Estimates from a network trained on simulations for possibly hypothetical materials (not simulated directly).

With ML-r²SCAN, we obtain for the (001) facet of Ga₅N₃S₃ in P2/m a surface energy of 0.14 J/m².